Machine-learning estimates, not calculations

- zinc aluminum telluride (100) (I-4) with a sodium(100) (Im-3m) overlayer: ML-estimated r2SCAN+rVV10 (remark: this method failed a lab check: work of separation) work of separation 0.9 J/m²
- Cu3VS4(110) (P-43m) with a tantalum nitride (10-11) (P-62m) overlayer: ML-estimated r2SCAN+rVV10 (remark: this method failed a lab check: work of separation) work of separation 1.49 J/m²